* AgScGeSe3 (R3m, #160), (10-11) surface: ML-DFT-r2SCAN IP 5.20 eV
* GaS (P-6m2, #187), (10-10) surface: ML-r2SCAN+rVV10 IP 6.02 eV
* Be27TeS26 (R3m), (11-20) surface: ML-DFT-r2SCAN IP 6.08 eV
* Cs2CaSe2 (Ibam), (110) surface: ML-r2SCAN+rVV10 IP 3.22 eV